ruthenium tetraphosphide in P-1, substitutional Rh impurity at the P site (RhP), in the growth regime where the defect forms most readily by ML-r2SCAN with HSE06 band edges (remark: further charges may be stable) => E_form at the VBM (q = 0) 2.2 eV
Sr2BeO3 (strontium beryllium oxide) in P-3m1, native O interstitial (O_i), in the growth regime where the defect forms most readily by ML-r2SCAN with HSE06 band edges (remark: further charges may be stable) => E_form at the VBM (q = 0) 1.5 eV
Al4C2SeS in I-4, N on C's site, in the growth that favours it most by ML-r2SCAN with HSE06 band edges (remark: further charges may be stable) => E_form at the VBM (q = 0) 1.1 eV
zinc phosphide in Ia-3, H at an interstitial site (H_i), in the growth regime where the defect forms most readily by ML-r2SCAN with HSE06 band edges (remark: further charges may be stable) => E_form at the VBM (q = 0) 2.0 eV
MgIn2SnAs4 (magnesium indium tin arsenide) in I-42m, Mg-on-In antisite (MgIn), in the growth regime where the defect forms most readily by ML-r2SCAN+rVV10 with HSE06 band edges (remark: further charges may be stable) => E_form at the VBM (q = 0) 1.0 eV
Zn3MoN4 (zinc molybdenum nitride) in Pmma, Mo-on-Zn antisite (MoZn), in the growth regime where the defect forms most readily by ML-r2SCAN with HSE06 band edges (remark: further charges may be stable) => E_form at the VBM (q = 0) 3.7 eV
barium telluride in F-43m, substitutional Se impurity at the Te site (SeTe), in the growth regime where the defect forms most readily by ML-r2SCAN+rVV10 with HSE06 band edges (remark: further charges may be stable) => E_form at the VBM (q = 0) 0.2 eV
Cu2MgSnTe4 (copper magnesium tin telluride) in I-4, Mg-on-Cu antisite (MgCu), in the growth regime where the defect forms most readily by ML-r2SCAN with HSE06 band edges (remark: further charges may be stable) => E_form at the VBM (q = 0) 0.8 eV